| compound | space group | case | theory | result |
|---|---|---|---|---|
| In(BrO3)3 | P63, No. 173 | at a temperature of 300 K | ML-r2SCAN meta-GGA | lattice thermal conductivity κ_l in the absence of isotopic disorder 0.82 W/(m·K) |
| Mn3Al2In4Te9Se3 | Cc, No. 9 | at a temperature of 300 K | ML-r²SCAN+rVV10 | lattice thermal conductivity κ_l in the absence of isotopic disorder 2.27 W/(m·K) |
| KrF2 | P42/mnm | at 300 K | ML-r2SCAN meta-GGA | lattice thermal conductivity κ_l in the absence of isotopic disorder 2.07 W/(m·K) |
| MgB2C2 | P-3m1, No. 164 | at a temperature of 300 K | ML-r2SCAN meta-GGA | lattice thermal conductivity κ_l in the absence of isotopic disorder 51 W/(m·K) |
| Cu2C3N6H6Br2 | P21/m, No. 11 | - | ML-r2SCAN meta-GGA | lattice contribution to the thermal conductivity at 300 K (directional average, single isotope per element, r2SCAN + BTE) 0.99 W/(m·K) |
| TlCoV2O7 | P2/c, No. 13 | at a temperature of 300 K | ML-r²SCAN+U | lattice thermal conductivity κ_l in the absence of isotopic disorder 1.57 W/(m·K) |
| CrFe2P2I4O8F2 | C2/c, No. 15 | at a temperature of 300 K | ML-r²SCAN+U | lattice thermal conductivity κ_l in the absence of isotopic disorder 1.27 W/(m·K) |
| Y2TeSe2 | Immm, No. 71 | - | ML-r²SCAN+rVV10 | lattice contribution to the thermal conductivity at 300 K (directional average, single isotope per element, r2SCAN + BTE) 4.8 W/(m·K) |